Crystal	Symmetry	Functional	Plasma frequency [eV]
Sc6CrIn3Ru8W	R3m	ML-r²SCAN	2.33